The following values are all machine-learning estimates of the named functional's results, rather than calculations or measurements. Some random noise has been added.

The binding energy of the added interstitial for a vacancy with two Al on neighbouring lattice sites in elemental silicon-I after capturing nitrogen at an interstitial site (remark: all defects neutral), according to ML-HSE06, is about 4.9 eV.
The table lists the ML-HSE06 binding energy E_b (positive means attraction) for neutral defects for a complex of a N dopant on a Si site and a Pt dopant on a Si site (N_Si–Pt_Si) in zinc-blende Si₀.₅Ge₀.₅ (ordered alloy) as 1.06 eV.
In the case of a nearest-neighbor Hf_{i}–Hf_{i} pair in zinc-blende SiGe (F-43m, an ordered alloy), the binding energy Eb (neutral defects, positive = bound) from ML-HSE06 is 1.4 eV.
Note that the ML-HSE06 binding energy (positive if they attract) (between neutral defects) for P on Ge's site next to interstitial Co in diamond-cubic Ge (Fd-3m) is about 1.0 eV.
In the ML-HSE06 description of diamond-cubic Ge (Fd-3m) containing an extra sodium atom between lattice sites attached to a single As3V defect (remark: all defects neutral), the interstitial-to-cluster binding energy is about 1.69 eV.
The E_bind (energy released on pairing) for neutral defects for a nearest-neighbor Sb_{Ge}–Sc_{Ge} pair in zinc blende SiGe (F-43m, cubic, chemically ordered alloy), according to ML-HSE06, is 1.3 eV.
For a defect pair of a Li substitutional and a Cr interstitial in α-germanium, the ML-HSE06 pairing energy for neutral defects (positive means attraction) is 2.06 eV.
The binding energy of the complex (neutral pair from neutral constituents, energy released on pairing) obtained with ML-HSE06 for Ru at an interstitial site neighboring a Ge vacancy defect (Ru_i–Vac_Ge) in zinc-blende Si0.5Ge0.5 (F-43m, alloy in an ordered configuration) is 3.41 eV.
With ML-HSE06, the total binding energy (energy released on assembling the neutral cluster from isolated neutral defects) for a vacancy whose nearest neighbours include two S and one Mg in diamond cubic silicon (Fd-3m) is about 7.6 eV.
For a system consisting of a cluster of one B and one P substituted next to a vacancy in silicon-I (remark: all defects neutral), the ML-HSE06 overall binding energy is 2.17 eV.
For Cu on Ge's site next to Ni on Si's site in zinc-blende SiGe (F-43m, an ordered alloy), we find the ML-HSE06 complex binding energy for neutral pair from neutral constituents (energy cost of separating the pair) to be about 0.4 eV.
In ML-HSE06, the binding energy (positive if bound) for neutral pair from neutral constituents associated with the Ti-Ag pair (Ti_{Ge}–Ag_{i}) in diamond-cubic germanium (Fd-3m) is 2.0 eV.
Density functional theory with ML-HSE06 puts the attachment energy (one extra neutral interstitial joining a neutral cluster, positive if bound) for boron at an interstitial site bound to a cluster of two C substituted next to a vacancy in Ge at 5.34 eV.
If ML-HSE06 is used for Pdᵢ–Ruᵢ in Ge (germanium), the resulting complex binding energy for neutral pair from neutral constituents (isolated defects minus complex) is 0.9 eV.
Modelling the defect in Ge made by adding an extra ruthenium atom between lattice sites to a vacant site bordered by two Mg in substitutional positions with ML-HSE06, one finds that the trap binding energy (last interstitial only, all species neutral, positive if trapped) is 2.17 eV.
Our ML-HSE06 estimate of the binding energy (positive if they attract) (between neutral defects) for Al on Si's site next to interstitial N in diamond cubic Si (Fd-3m) is 1.1 eV.
